At the ML-r2SCAN meta-GGA level, Y2Ir4V3Sb (space group P-4m2) shows a bulk modulus B_0 of 180 GPa.

At the ML-r2SCAN+rVV10 level, the NiSi2(111)–1L HfS2 interface shows an unrelaxed work of adhesion of 0.51 J/m2.

According to ML-r2SCAN meta-GGA, a Sn contact on AlAs(001) has an interface energy of 0.55 J/m2.

According to ML-r2SCAN meta-GGA, ZnSiAs2 (space group I-42d) (temperature: 300) has an isotopically pure average lattice thermal conductivity at 300 K (r2SCAN, BTE) of 23.7 W/mK.

At the ML-r2SCAN meta-GGA level, NbRuAs (space group F-43m) shows an estimated energy gap of 0.62 eV.

At the ML-r2SCAN meta-GGA level, Tc3Rh on amorphous HfO2 with 4.5 O/nm² between them (remark: a learned potential made the glass) shows an unrelaxed W_sep of 2.61 J/m2.

According to ML-r2SCAN+rVV10, CsRbMgCdCl6 (space group R-3m) has a heat of formation of -2.05 eV per atom.

At the ML-HSE06+SOC level, In0.1875Al0.125Ga0.6875As/InP on GaAs0.25P0.75(110) (remark: this method failed a lab check) shows an E_v(In0.1875Al0.125Ga0.6875As) - E_v(InP) of 0.28 eV.

At the ML-r2SCAN with HSE06 band edges level, a CrB contact on GaAs(110) (remark: this method failed a lab check) shows a Schottky barrier Φ_n of 0.41 eV.

At the ML-r2SCAN meta-GGA level, a neutral carbon-site vacancy (V_C) in ZrC (zirconium carbide) (space group Fm-3m) (C-rich) shows an E_f of 1.10 eV.

At the ML-r2SCAN with HSE06 band edges level, Nb3Os on In2AsP(110) (remark: this method failed a lab check) shows a Schottky barrier Φ_n of -0.07 eV.

According to ML-r2SCAN+rVV10 with HSE06 band edges, a scandium-site vacancy (V_Sc) in ScSiSe3 (space group P-31m) (in the growth that favours it most) (remark: further charges may be stable) has a formation energy with the Fermi level at midgap of 2.32 eV.

According to ML-r2SCAN meta-GGA, amorphous SiO2/HfO2 with an oxide layer of 50% In and 50% Sn (remark: a learned potential made the glass; this method failed a lab check; the HfO2 is largely crystalline) has a threshold voltage shift of -0.083 V.

At the ML-r2SCAN meta-GGA level, LaFe10CuBi6O26 (space group P-1) shows a heat of formation of -1.60 eV per atom.

At the ML-r2SCAN+rVV10 level, La3GeTe2 (space group Immm) shows a G of 33.2 GPa.

According to ML-r2SCAN+U, a neutral scandium-site vacancy (V_Sc) in ScNiO3 (scandium nickel oxide) (space group R-3c) (Sc-rich) has an E_f of 12.22 eV.